{"compound": "In₀.₈₁₂₅Ga₀.₁₈₇₅As₀.₁₈₇₅P₀.₈₁₂₅/InP (substrate: InAs(110))", "method": "ML-HSE06 with spin–orbit coupling", "remark": "this method failed a lab check", "band offset CBM(InP) − CBM(In₀.₈₁₂₅Ga₀.₁₈₇₅As₀.₁₈₇₅P₀.₈₁₂₅) [eV]": 0.11}
{"compound": "K₂SbOF₅", "space_group": "I4mm, tetragonal", "method": "ML-r²SCAN", "electron band mass [m₀]": 0.77}